# Approximate values from a learned model for known or invented materials (not calculations)

* orthorhombic NiTeZnIn (space group #47): ML-r²SCAN modulus of rigidity 22.9 GPa